ML estimates for known or invented materials (not first-principles results).

ML-r2SCAN run on amorphous As₄₃Ge₃₁Se₂₆ (remark: a learned potential made the glass) finished: static relative permittivity εr = 17
ML-r2SCAN run on amorphous SiTaOxNy (Si:Ta = 65:35, O:N = 76:24) (remark: a learned potential made the glass) finished: static relative permittivity εr = 9
ML-r2SCAN run on amorphous Sn49S31In20 oxide (remark: a learned potential made the glass) finished: static relative permittivity εr = 11
ML-r2SCAN run on amorphous Hf₀.₈W₀.₂O₂.₂ (remark: a learned potential made the glass) finished: static relative permittivity εr = 17
ML-r2SCAN run on amorphous Ti₀.₇Sn₀.₂₇Ca₀.₀₃O₁.₉₇ (remark: a learned potential made the glass) finished: static relative permittivity εr = 24
ML-r2SCAN run on amorphous Ca38La31Si31 oxide (remark: a learned potential made the glass) finished: static relative permittivity εr = 14
ML-r2SCAN run on amorphous In₄₆S₅Sb₄₃Si₆ (remark: a learned potential made the glass) finished: static relative permittivity εr = 30
ML-r2SCAN run on amorphous La₀.₆₂Zr₀.₃Te₀.₀₈O₁.₆₉ (remark: a learned potential made the glass) finished: static relative permittivity εr = 24
ML-r2SCAN run on amorphous Ta₀.₆₆Si₀.₂₂Ti₀.₁₂O₂.₃₃ (remark: a learned potential made the glass) finished: static relative permittivity εr = 14
ML-r2SCAN run on amorphous Al₀.₅₉Te₀.₄₁O₁.₇₀₅ (remark: a learned potential made the glass) finished: static relative permittivity εr = 12
ML-r2SCAN run on amorphous Al₀.₅₄La₀.₂₉Ti₀.₁₇O₁.₅₈₅ (remark: a learned potential made the glass) finished: static relative permittivity εr = 16
ML-r2SCAN run on amorphous Si₀.₄₉Ca₀.₃₇Zr₀.₁₄O₁.₆₃ (remark: a learned potential made the glass) finished: static relative permittivity εr = 9
ML-r2SCAN run on amorphous In₅₂Se₁₇Te₃₁ (remark: a learned potential made the glass) finished: static relative permittivity εr = 25
ML-r2SCAN run on amorphous Te65Nb23Sc9Al3 oxide (remark: a learned potential made the glass) finished: static relative permittivity εr = 22
ML-r2SCAN run on amorphous Ag₁₆Se₅₆Si₂₈ (remark: a learned potential made the glass) finished: static relative permittivity εr = 10
ML-r2SCAN run on amorphous Ti₀.₆₆Al₀.₃₄O₁.₈₃ (remark: a learned potential made the glass) finished: static relative permittivity εr = 21
ML-r2SCAN run on amorphous Zn₀.₆₈Al₀.₁₇In₀.₁₅O₁.₁₆ (remark: a learned potential made the glass) finished: static relative permittivity εr = 12
ML-r2SCAN run on amorphous K₀.₇₆Pb₀.₂Si₀.₀₄O₀.₆₆ (remark: a learned potential made the glass) finished: static relative permittivity εr = 11
ML-r2SCAN run on amorphous As₁₃Ga₂₉Se₅₈ (remark: a learned potential made the glass) finished: static relative permittivity εr = 12
ML-r2SCAN run on amorphous As₂₃Se₆₉Sn₈ (remark: a learned potential made the glass) finished: static relative permittivity εr = 11
ML-r2SCAN run on amorphous LaSiZrOxNy (La:Si:Zr = 58:27:15, O:N = 93:7) (remark: a learned potential made the glass) finished: static relative permittivity εr = 20
ML-r2SCAN run on amorphous HfSiOxNy (Hf:Si = 65:35, O:N = 73:27) (remark: a learned potential made the glass) finished: static relative permittivity εr = 15
ML-r2SCAN run on amorphous Si₀.₄₃Sn₀.₄Zn₀.₁₁In₀.₀₆O₁.₈₆ (remark: a learned potential made the glass) finished: static relative permittivity εr = 9
ML-r2SCAN run on amorphous Al90B10 oxide (remark: a learned potential made the glass) finished: static relative permittivity εr = 8
ML-r2SCAN run on amorphous Hf₀.₅₂Ti₀.₃₅W₀.₁₃O₂.₁₃ (remark: a learned potential made the glass) finished: static relative permittivity εr = 20
ML-r2SCAN run on amorphous Nb83Ni17 oxide (remark: a learned potential made the glass) finished: static relative permittivity εr = 23
ML-r2SCAN run on amorphous B49Si36Ca15 oxide (remark: a learned potential made the glass) finished: static relative permittivity εr = 5.1
ML-r2SCAN run on amorphous Si70W30 oxide (remark: a learned potential made the glass) finished: static relative permittivity εr = 5.3
ML-r2SCAN run on amorphous Si51P29Mg20 oxide (remark: a learned potential made the glass) finished: static relative permittivity εr = 4.7
ML-r2SCAN run on amorphous B₀.₅₆Mg₀.₂₉Ca₀.₁₅O₁.₂₈ (remark: a learned potential made the glass) finished: static relative permittivity εr = 7.2
ML-r2SCAN run on amorphous C₁₉H₃₆Hf₁₉W₂₆ (ρ = 1.943 g/cm³) (remark: a learned potential made the glass) finished: static relative permittivity εr = 15
ML-r2SCAN run on amorphous Si₀.₆₅Ca₀.₃Al₀.₀₅O₁.₆₇₅ (remark: a learned potential made the glass) finished: static relative permittivity εr = 6.8